Machine-learning estimates, not calculations

| Compound | Case | Theory | Binding energy (positive if they attract) (As_O(0) + P_Si(+1) → As_O–P_Si(+1)) [eV] |
|---|---|---|---|
| low quartz (SiO2) | complex of arsenic substituting for oxygen and a phosphorus atom occupying a silicon site | estimated HSE06 | 0.79 |